A fitted model's guesses for possibly hypothetical materials

Formula & Method & Remark & Barrier height Φ_Bn [eV] \\
\hline
Ga(010)/corundum-type Al2O3(01−12) stack & ML-r2SCAN+rVV10 with HSE06 band edges & - & 3.9 \\
Fm-3m Al(100) on R-3c MgCO3(10-14) & ML-r2SCAN+rVV10 with HSE06 band edges & this method failed a lab check & 2.1 \\